Cmcm CaAg(001) on R-3m KErTe2(10-11) was studied in ML-r²SCAN+rVV10 (remark: this method failed a lab check), where its separation work equals 0.70 J/m2. Fm-3m BaF2(111) on Ima2 Ca2In2O5(100) was studied in ML-r²SCAN+rVV10 (remark: this method failed a lab check), where its separation work equals 0.97 J/m2.